Estimated by a model fitted to DFT

Crystal  Symmetry  Case  Functional  Remark  Result
monoclinic HfO2  -  substitutional sodium on the hafnium sublattice paired with a tungsten atom occupying a hafnium site  ML-estimated HSE06  shallow levels aren't counted  +2/+1 level below the conduction band minimum 5.25 eV
wurtzite AlN  -  nearest-neighbour configuration of one Sr atom in place of a host Al atom and P occupying one N site  ML-predicted HSE06  shallow levels aren't counted  +4/+3 level, VBM-referenced 0.41 eV
4H-SiC  P63mc  one Ge atom in place of a host Si atom as a nearest neighbour of the Mn interstitial  ML-predicted HSE06  -  binding energy (positive if they attract) (Ge_Si(0) + Mn_i(+1) → Ge_Si–Mn_i(+1)) -0.01 eV
ZrO2  -  Se_O bound to a nearest-neighbour O vacancy [+2], monoclinic  estimated r2SCAN  -  migration barrier 2.51 eV
α-Al2O3  R-3c  interstitial Na beside the O vacancy  ML-estimated HSE06  -  complex binding energy, v_O(+2) + Na_i(+1) → v_O–Na_i(+3) -0.45 eV
wurtzite GaN  P63mc  nearest-neighbour configuration of an extra C atom between lattice sites and the Si_N substitutional defect  ML-predicted HSE06  -  charge-conserving binding energy for Si_N(-1) + C_i(0) → Si_N–C_i(-1) 0.86 eV
Si-I  -  interstitial Cl atom in the first coordination shell of a single Pt atom replacing Si  surrogate HSE06  -  binding energy for Pt_Si(-1) + Cl_i(0) → Pt_Si–Cl_i(-1) 1.37 eV
α-quartz SiO2  -  Sr at a site normally held by Si immediately neighbouring interstitial O  ML-estimated HSE06  -  defect-pair binding energy for Sr_Si(-2) + O_i(-2) → Sr_Si–O_i(-4) -1.62 eV